{"compound": "a-Nb50Te32Ag18", "method": "ML-r2SCAN+rVV10", "remark": "a learned potential made the glass", "tensile modulus [GPa]": 60}
{"compound": "SrHCl(001) [P4/nmm] on TlBiS2(01-12) [R-3m]", "method": "ML-r2SCAN+rVV10", "remark": "this method failed a lab check", "interfacial work of separation [J/m2]": 0.32}